1. As₄S₅ (space group P2₁/m, no. 11), Caᵢ: an ML model of the study of a defect (r2SCAN+rVV10, against HSE06's band edges) (remark: further charges may be stable) defect formation energy for a midgap Fermi level, minimized over the allowed atomic chemical potentials 2.15 eV
2. Bi2(SeO3)2(SeO4) (space group C2/c), Cl on O's site: an ML model of the study of a defect (r2SCAN, against HSE06's band edges) (remark: further charges may be stable) defect formation energy for a midgap Fermi level, minimized over the allowed atomic chemical potentials 1.60 eV
3. ordered Cd₀.₈Zn₀.₂Te (space group R3m, no. 160), Au_Zn: an ML model of the study of a defect (r2SCAN+rVV10, against HSE06's band edges, with one trapped carrier's self-interaction removed) (remark: further charges may be stable) defect formation energy for a midgap Fermi level, minimized over the allowed atomic chemical potentials 0.42 eV
4. AgMg₂InSe₄ (silver magnesium indium selenide) (space group I4̄2m, no. 121), Mg_Ag, Δμ at the growth limit of lowest defect ΔH_f: ML-r2SCAN+rVV10 with HSE06 band edges (remark: further charges may be stable) ΔH_f (E_F = E_VBM + E_g/2) 0.04 eV
5. MgSn₂O₅ (magnesium tin oxide) (space group Cmcm, no. 63), Sb_Sn, Δμ at the growth limit of lowest defect ΔH_f: ML-r2SCAN with HSE06 band edges (remark: further charges may be stable) ΔH_f (E_F = E_VBM + E_g/2) -1.13 eV
6. AlN (aluminum nitride) (space group P4₂/mnm, no. 136), Be_Al, Δμ at the growth limit of lowest defect ΔH_f: ML-r2SCAN with HSE06 band edges (remark: further charges may be stable) ΔH_f (E_F = E_VBM + E_g/2) 1.16 eV
7. AsInSe₄Zn₄ (space group R3m, no. 160), Znᵢ: an ML model of the study of a defect (r2SCAN+rVV10, against HSE06's band edges) (remark: further charges may be stable) defect formation energy for a midgap Fermi level, minimized over the allowed atomic chemical potentials 1.92 eV
8. MgZnTe2 (space group I-42d), interstitial H, in the growth that favours it most: ML-r2SCAN+rVV10 with HSE06 band edges (remark: further charges may be stable) ΔH_f (E_F = E_VBM + E_g/2) 1.88 eV
9. LaY₇O₁₂ (lanthanum yttrium oxide) (space group C2/c, no. 15), Ca_Y, Δμ at the growth limit of lowest defect ΔH_f: ML-r2SCAN with HSE06 band edges (remark: further charges may be stable) ΔH_f (E_F = E_VBM + E_g/2) -0.12 eV
10. Na2In2GeSe6 (space group Cc), Na vacancy, in the growth that favours it most: ML-r2SCAN+rVV10 with HSE06 band edges (remark: further charges may be stable) ΔH_f (E_F = E_VBM + E_g/2) 0.53 eV
11. Ba₂GaNbO₆ (barium gallium niobium oxide) (space group I4/m, no. 87), Vac_Ba, Δμ at the growth limit of lowest defect ΔH_f: ML-r2SCAN with HSE06 band edges (remark: further charges may be stable) ΔH_f (E_F = E_VBM + E_g/2) 0.82 eV
12. MoSe₂ (molybdenum selenide) (space group R3m, no. 160), Pdᵢ: an ML model of the study of a defect (r2SCAN+rVV10, against HSE06's band edges) (remark: further charges may be stable) defect formation energy for a midgap Fermi level, minimized over the allowed atomic chemical potentials 1.44 eV
13. Hf₃O₁₈SeSr₆Te₂ (space group C2/c, no. 15), Hf_Sr, Δμ at the growth limit of lowest defect ΔH_f: ML-r2SCAN with HSE06 band edges (remark: further charges may be stable) ΔH_f (E_F = E_VBM + E_g/2) 2.78 eV
14. In₄P₂SeTe₂ (space group Imm2, no. 44), Oᵢ: an ML model of the study of a defect (r2SCAN+rVV10, against HSE06's band edges) (remark: further charges may be stable) defect formation energy for a midgap Fermi level, minimized over the allowed atomic chemical potentials 1.43 eV
15. Ca₂GeS₄Sr (space group P2₁/c, no. 14), Ge_Ca, Δμ at the growth limit of lowest defect ΔH_f: ML-r2SCAN+rVV10 with HSE06 band edges (remark: further charges may be stable) ΔH_f (E_F = E_VBM + E_g/2) 0.60 eV
16. CuGeS₇Y₃ (space group P6₃, no. 173), vanadium replacing Y, Δμ at the growth limit of lowest defect ΔH_f: ML-r2SCAN with HSE06 band edges (remark: further charges may be stable) ΔH_f (E_F = E_VBM + E_g/2) 1.38 eV